Estimated by a model fitted to DFT

Crystal & Space group & Case & Theory & Result \\
\hline
o-HfO2 & Pca21 & Sc on Hf's site next to W on Hf's site & surrogate HSE06 & binding energy (Fermi level at the conduction band's bottom) -0.64 eV \\
wurtzite AlN & - & Zr_Al substitutional defect and a single Mo atom replacing Al on neighbouring sites & ML-predicted HSE06 & binding energy of the +4 complex -1.61 eV \\
4H-SiC & - & first-neighbour pair formed by one Li atom in an interstitial position and a vacant C site & surrogate HSE06 & defect-pair binding energy for v_C(+1) + Li_i(+1) → v_C–Li_i(+2) 0.8 eV \\
In0.5Ga0.5As, with In and Ga in alternate (001) planes (the real alloy is mostly random) & - & Si on Ga's site next to Y on In's site & surrogate HSE06 & binding energy (positive if they attract) (Si_Ga(+1) + Y_In(0) → Si_Ga–Y_In(+1)) 0.01 eV \\
zinc-blende GaAs & - & nearest-neighbour pair of B at a site normally held by Ga and one La atom in place of a host Ga atom & ML-predicted HSE06 & equilibrium binding energy at the conduction band's bottom 0.28 eV \\
α-quartz SiO2 & - & C_Si-Be_i pair & ML-estimated HSE06 & energy gain upon C_Si(0) + Be_i(+2) → C_Si–Be_i(+2) 0.95 eV \\
SiGe, ordered as zinc blende (the real alloy is random) & - & single Sb atom replacing Si as a nearest neighbour of one F atom in an interstitial position & estimated HSE06 & binding energy with the Fermi level at the valence band's top -0.32 eV \\
wurtzite GaN & - & Li at a site normally held by Ga as a nearest neighbour of Sn at a site normally held by Ga & estimated HSE06 & binding energy associated with Li_Ga(-2) + Sn_Ga(+1) → Li_Ga–Sn_Ga(-1) 1.01 eV \\